Values estimated by a neural network (not calculations).

ML-r2SCAN+rVV10 run on SnO2(100) [P4_2/mnm] covered by K(110) [Im-3m] (remark: this method failed a lab check) finished: work of separation = 1.39 J/m2
ML-HSE06 hybrid DFT run on Mn2ZnGeTe4 (space group P4/mbm), vanadium replacing Zn (remark: further charges may be stable) finished: charge-state transition level (-1/0) referenced to the VBM = 0.80 eV
ML-GGA-PBEsol run on Ti4Mn2N (space group Fd-3m) finished: estimated band gap Eg = 0.00 eV
ML-r2SCAN meta-GGA run on Ga4O5F2 (space group Immm) finished: incompressibility = 167 GPa
ML-r2SCAN+rVV10 with HSE06 band edges run on ML PtS2/Ir(111) (remark: this method failed a lab check) finished: Schottky barrier height for electrons = 1.27 eV
ML-r2SCAN with HSE06 band edges run on MgGe2O5 (space group Cmcm), N replacing O (N_{O}) (remark: further charges may be stable) finished: charge-state transition level (-1/0) referenced to the VBM = 2.00 eV
ML-r2SCAN+rVV10 run on Fr3InP2 (space group Ibam) finished: estimated band gap Eg = 0.75 eV
ML-GGA-PBEsol run on Sr2AlZn11Ga5Ir2 (space group Immm) finished: estimated band gap Eg = 0.00 eV
ML-r2SCAN+rVV10 run on Sr4P2O(101) [I4/mmm] covered by BiTaO4(110) [Pnna] (remark: this method failed a lab check) finished: work of separation = 1.74 J/m2
ML-r2SCAN meta-GGA run on Ca2CdAs2 (space group I4/mmm), (110) facet finished: VBM depth below vacuum = 3.85 eV
ML-r2SCAN+rVV10 run on CsRb3Cl4 (space group Cmmm) finished: estimated band gap Eg = 5.44 eV
ML-r2SCAN+rVV10 run on Ca15GeSe6S10 (space group Im-3m) finished: formation energy from the elements = -2.30 eV/atom
ML-r2SCAN meta-GGA run on ScPtTh (space group Pnma), (001) facet finished: surface energy = 1.35 J/m2
ML-HSE06 hybrid DFT run on CaGeOSe2 (space group P2_12_12_1), (011) facet, from the bulk band edges finished: VBM depth below vacuum = 6.09 eV
ML-r2SCAN+rVV10 run on Ba2SnS4 (space group P2_1/m) finished: electron effective mass = 0.62 m₀
ML-r2SCAN+rVV10 with HSE06 band edges run on InGaN2(010) [Pmc2_1] [wurtzite (10-10)]/CuGaSe2(110) [I-42d] interface finished: valence band offset of InGaN2 with respect to CuGaSe2 = -0.88 eV
ML-r2SCAN meta-GGA run on ZrPt3 on H-terminated diamond(111) finished: interfacial energy = 0.82 J/m2
ML-r2SCAN with HSE06 band edges run on Cu2InGaO4 (space group P-3m1), Zr replacing In (Zr_{In}) (remark: further charges may be stable) finished: charge-state transition level (0/+1) referenced to the VBM = 1.79 eV
ML-r2SCAN meta-GGA run on ZrScInNi4Pt9 (space group P4/nmm) finished: shear modulus = 89 GPa
ML-r2SCAN+rVV10 run on monolayer Sb2Te3 on NbC(100) finished: unrelaxed work of separation W_sep = 0.68 J/m2
ML-r2SCAN meta-GGA run on LaZn2Sb2 (space group P-3m1) finished: ρ(300 K) = 48 μΩ-cm
ML-r2SCAN with HSE06 band edges run on ScNi on O-terminated diamond(110) (remark: this method failed a lab check) finished: Schottky barrier height for electrons = 3.58 eV
ML-r2SCAN meta-GGA run on YRh3As2 (space group Pmmn) finished: shear modulus = 62 GPa
ML-r2SCAN+rVV10 run on Cd2Ga2Se5 (space group R3m) finished: estimated band gap Eg = 0.00 eV